Surrogate-model predictions

4H-SiC, Ge on Si's site next to interstitial Cu
functional: ML-HSE06
remark: shallow levels aren't counted
CBM-referenced depth of ε(+1/-1): 0.44 eV